ML-r2SCAN+rVV10 gives Tl₂Ag₂TiS₄ (#7) a hole density of states mass of 2.38 m_e.
ML-r2SCAN+rVV10 gives CsCu₂IBrCl (#11) a hole density of states mass of 4.7 m_e.
ML-r2SCAN+rVV10 predicts that ZrCoP₂S₇ (#43) has a hole density of states mass of 6.7 m_e.
ML-r2SCAN+rVV10 gives CaSn₂O₃ (#62) a hole density of states mass of 1.94 m_e.
ML-r²SCAN gives NpAsO₆ (#12) a hole density of states mass of 11.1 m_e.
ML-r²SCAN predicts that K₂Ca₃Ge₃O₁₀ (#15) has a hole density of states mass of 8.6 m_e.
ML-r2SCAN+rVV10 predicts that Cs₂LiW₂NSe₆ (#113) has a hole density of states mass of 3.68 m_e.
ML-r2SCAN+U predicts that Cu₃ZnMn₄O₁₂ (#204) has a hole density of states mass of 3.18 m_e.